# Estimates from a network trained on simulations for possibly hypothetical materials

- PrBi2AuO4 [P4/mmm]: ML-DFT-HSE06 (remark: 4f levels left out) estimated energy gap 1.06 eV
- dithallium trisulfide [Cmc21]: ML-QSGW estimated energy gap 1.74 eV